Output of a DFT surrogate for materials that may not exist (not calculations)

ML-r2SCAN+rVV10 with HSE06 band edges predicts that ML WS2 on a NiTe2 electrode (remark: this method failed a lab check) has an n-type Schottky barrier height of 0.84 eV.
ML-r2SCAN+rVV10 with HSE06 band edges predicts that ML GeSe on an Ag(110) electrode (remark: this method failed a lab check) has an n-type Schottky barrier height of 0.74 eV.
ML-r2SCAN+rVV10 with HSE06 band edges gives monolayer MoTe2 on Sc(0001) (remark: this method failed a lab check) an n-type Schottky barrier height of 0.60 eV.
ML-r2SCAN+rVV10 with HSE06 band edges gives ML WS2 on a Ni(111) electrode (remark: this method failed a lab check) an n-type Schottky barrier height of 0.82 eV.
ML-r2SCAN+rVV10 with HSE06 band edges predicts that ML Bi2Se3 on a TaN(110) electrode (remark: this method failed a lab check) has an n-type Schottky barrier height of -0.52 eV.
ML-r2SCAN+rVV10 with HSE06 band edges predicts that ML SnO on a ZrSiSe electrode (remark: this method failed a lab check) has an n-type Schottky barrier height of 2.33 eV.
ML-r2SCAN+rVV10 with HSE06 band edges gives ML Bi2Se3 on a NbC(100) electrode (remark: this method failed a lab check) an n-type Schottky barrier height of -0.89 eV.
ML-r2SCAN+rVV10 with HSE06 band edges gives ML MoS2 on an As(0001) electrode (remark: this method failed a lab check) an n-type Schottky barrier height of 0.28 eV.
ML-r2SCAN+rVV10 with HSE06 band edges gives ML BiOBr on a 1T-TaSe2 electrode (remark: this method failed a lab check) an n-type Schottky barrier height of 0.17 eV.
ML-r2SCAN+rVV10 with HSE06 band edges predicts that ML PtTe2 on a ZrSiSe electrode (remark: this method failed a lab check) has an n-type Schottky barrier height of 0.92 eV.
ML-r2SCAN+rVV10 with HSE06 band edges predicts that ML PbI2 on a Ru(10-10) electrode (remark: this method failed a lab check) has an n-type Schottky barrier height of 0.20 eV.
ML-r2SCAN+rVV10 with HSE06 band edges predicts that monolayer WSi2N4 on AuIn2(111) (remark: this method failed a lab check) has an n-type Schottky barrier height of 0.87 eV.
ML-r2SCAN+rVV10 with HSE06 band edges gives monolayer PdS2 on PtTe (remark: this method failed a lab check) an n-type Schottky barrier height of 0.83 eV.
ML-r2SCAN+rVV10 with HSE06 band edges predicts that ML SnS2 on a Ni(111) electrode (remark: this method failed a lab check) has an n-type Schottky barrier height of 0.33 eV.
ML-r2SCAN+rVV10 with HSE06 band edges gives ML MoTe2 on a CuZn(110) electrode (remark: this method failed a lab check) an n-type Schottky barrier height of 0.49 eV.
ML-r2SCAN+rVV10 with HSE06 band edges predicts that monolayer arsenene on Cd(10-10) (remark: this method failed a lab check) has an n-type Schottky barrier height of 0.61 eV.
ML-r2SCAN+rVV10 with HSE06 band edges gives ML SnSe on an Os(0001) electrode (remark: this method failed a lab check) an n-type Schottky barrier height of 0.72 eV.
ML-r2SCAN+rVV10 with HSE06 band edges gives monolayer Bi2Se3 on Sb(0001) (remark: this method failed a lab check) an n-type Schottky barrier height of -0.72 eV.
ML-r2SCAN+rVV10 with HSE06 band edges predicts that ML SnSe on an Au(100) electrode (remark: this method failed a lab check) has an n-type Schottky barrier height of 0.85 eV.
ML-r2SCAN+rVV10 with HSE06 band edges gives ML SnSe2 on a TaN(100) electrode (remark: this method failed a lab check) an n-type Schottky barrier height of 0.06 eV.
ML-r2SCAN+rVV10 with HSE06 band edges gives ML BiOCl on a Pd(110) electrode (remark: this method failed a lab check) an n-type Schottky barrier height of 0.01 eV.
ML-r2SCAN+rVV10 with HSE06 band edges gives ML MoSi2N4 on a NbN(100) electrode (remark: this method failed a lab check) an n-type Schottky barrier height of -0.15 eV.
ML-r2SCAN+rVV10 with HSE06 band edges predicts that ML BiOCl on a ZrTe2 electrode (remark: this method failed a lab check) has an n-type Schottky barrier height of 0.32 eV.
ML-r2SCAN+rVV10 with HSE06 band edges predicts that ML GeS on a Td-WTe2 electrode (remark: this method failed a lab check) has an n-type Schottky barrier height of 1.58 eV.